{"formula": "As8Ca3LiSr4", "sg": "P-6m2, hexagonal", "xc": "ML-DFT-r2SCAN", "minimum unscreened plasma frequency [eV]": 0.27}
{"formula": "Mg2Os3Sc17Zn16", "sg": "I-4m2, tetragonal", "xc": "ML-DFT-r2SCAN", "cohesive energy including spin-orbit coupling [eV atom⁻¹]": 3.50}
{"formula": "HfNiO3", "sg": "R-3, rhombohedral", "xc": "ML-PBEsol+U", "IR intensity of the most intense mode [km/mol]": 1356}
{"formula": "Nb7O42Rb4Ti4TlZr7", "sg": "P1, triclinic", "xc": "ML-r2SCANh, of the electrons alone, at long wavelengths", "n_max − n_min": 0.125}
{"formula": "amorphous Fe46Ta8B46", "xc": "ML-DFT-r2SCAN", "remark": "a learned potential made the glass", "average bond distance [Å]": 2.346}
{"formula": "La4N2S3", "sg": "C2/m, monoclinic", "xc": "ML-r2SCAN+rVV10 and r2SCAN", "Fröhlich electron-phonon coupling parameter for holes": 2.32}
{"formula": "CuEr2Ge4O12", "sg": "P-1, triclinic", "xc": "ML-r2SCAN and HSE06", "n_max − n_min": 0.069}
{"formula": "Ba5Ni2Np2O13Rb2", "sg": "P2_1/m, monoclinic", "xc": "ML-r2SCAN+U", "longitudinal wave speed cL [km/s]": 4.36}